Surrogate-model predictions

According to ML-estimated r2SCAN+rVV10, F-43m NbFeSb(110) on P-43m Cu3NbSe4(110) has a work per unit area to separate the interface into two free surfaces of 1.6 J/m^2.
According to ML-estimated r2SCAN+rVV10, Nb3S4(10-10) deposited on K2SnCl6(100) (remark: this method failed a lab check: work of separation) has a work per unit area to separate the interface into two free surfaces of 0.8 J/m^2.
According to ML-estimated r2SCAN+rVV10, bcc W(100) deposited on Ac(110) has a work per unit area to separate the interface into two free surfaces of 2.81 J/m^2.
According to ML-estimated r2SCAN+rVV10, FeAl6(100) deposited on LuRh2(110) has a work per unit area to separate the interface into two free surfaces of 4.33 J/m^2.
At the ML-estimated r2SCAN+rVV10 level, InBi(001) deposited on RbSmS2(0001) (remark: this method failed a lab check: work of separation) shows a work per unit area to separate the interface into two free surfaces of 0.21 J/m^2.
At the ML-estimated r2SCAN+rVV10 level, BaAg5(0001) deposited on Ti3Ge(101) shows a work per unit area to separate the interface into two free surfaces of 2.24 J/m^2.
According to ML-estimated r2SCAN+rVV10, bcc W(100) deposited on PdGe(111) has a work per unit area to separate the interface into two free surfaces of 4.17 J/m^2.
At the ML-estimated r2SCAN+rVV10 level, V2AlC(0001) deposited on YbPd(110) shows a work per unit area to separate the interface into two free surfaces of 3.05 J/m^2.